Neural-network predictions for real and hypothetical materials.

| Compound | Space group | System | Functional | Remark | Result |
|---|---|---|---|---|---|
| LaSrB3O7 | No. 35 | - | ML-r2SCAN meta-GGA | - | vibrational Helmholtz free energy at 298 K 83 meV atom⁻¹ |
| Tl (0001)/corundum-type Al2O3 (01−12) | - | - | ML-r2SCAN+rVV10 | this method failed a lab check | metal–substrate work of adhesion W_a (not exceeding 2σ_metal) 0.6 J m-2 |
| IrCdF6 | No. 148 | - | ML-r2SCAN and HSE06 | - | ε_0 − ε_∞ 2.7 |
| film of orthorhombic Ag2SO4 (011) on orthorhombic LaScO3 (001) | - | - | ML-r2SCAN+rVV10 | - | interface dipole -0.1 eV |
| V3Pd3Sr | No. 176 | - | ML-r2SCAN+rVV10 | - | solar-weighted absorptance of an optically thick sample 44 % |
| V2O5As | No. 141 | - | ML-r2SCAN+U | - | ω_p,max 0.7 eV |
| SrGe7N10 | No. 7 | - | ML-HSE06 hybrid DFT | - | estimated minimum direct band gap 3.8 eV |
| La3NiSb15Ir4 | No. 25 | - | ML-r2SCAN+rVV10 | - | ρλ along the worst axis 152 ×10⁻¹⁶ Ω m² |
| In2Cu2Rh3 | No. 71 | - | ML-r2SCAN meta-GGA | - | Im ε_inter at ħω = 1.5 eV 26 |
| Ca3Mg5O8 | No. 166 | - | ML-r2SCAN+U shifted to the HSE06 gap | - | V_d 52 |
| CuMgCa4Sb2As2O16 | No. 23 | at 300 K | ML-r2SCAN meta-GGA | - | lattice thermal conductivity at a crystallite size of 100 nm 2.1 W/m-K |
| MoNbAlO7 | No. 4 | - | ML-r2SCAN+rVV10 | - | estimated minimum direct band gap 2.7 eV |